Task: estimate the ML-r2SCAN result for Au3Hg7Sc3La (space group #160).
Answer: plasma frequency 3.3 eV

Q: What does ML-r2SCAN give for Ag2Pd6Ni (space group #69)?
A: The plasma frequency is 5.5 eV.